Estimated by a model fitted to DFT

ML-estimated HSE run on monoclinic HfO2 in P21/c, C on O's site next to W on Hf's site (remark: shallow levels aren't counted) finished: (+6/+4) transition level above the valence band = 2.02 eV